Rough figures, taken from calculations and perturbed at random.

The approximate r²SCAN metastable triple donor level (+3/+2) above E_v for the Al_Zn-Vac_O associate in ZnGaInO4 (No. 10, an ordered alloy) is about 1.58 eV.
Estimated metastable double donor level (+2/+1) above E_v for Mg on Hf's site next to a vacancy of O in HfO2 (Pca21) (remark: the host may rearrange around Mg_Hf–v_O(+2)) (approximate HSE06): about 1.6 eV.
For the metastable double acceptor level (-1/-2) above E_v of the Vac_Zn defect in ZnGaInO4 (No. 10, an ordered alloy), approximate HSE06 yields 1.2 eV.
Property: metastable triple acceptor level (-2/-3) above E_v; system: the C_O-N_O associate in monoclinic HfO2 (No. 14) (remark: a level of C_O–N_O may be missing); approximate r²SCAN value: about 2.91 eV.
Next is the As_Si-P_C associate in 4H-SiC (No. 186) (remark: As_Si–P_C(0) can rearrange into a lower defect), where approximate r²SCAN puts the metastable donor level (+1/0) above E_v at 2.07 eV.
Turning to the Ge_Zr-Nb_Zr associate in monoclinic ZrO2, the approximate HSE06 metastable donor level (+1/0) above E_v amounts to about 4.03 eV.
Approximate HSE06 metastable double acceptor level (-1/-2) above E_v for Hf vacancy in HfSiO4 (I41/amd): about 1.43 eV.
With exchange and correlation described by approximate HSE06, the metastable transition level (+5/+4) above E_v for the C_O-In_Hf associate in baddeleyite-type HfO2 (remark: the host may rearrange around C_O–In_Hf(+5)) is about 2.53 eV.
Next is the C_O-Sn_In associate in c-In2O3, where approximate PBE0 puts the metastable donor level (+1/0) above E_v at 2.3 eV.
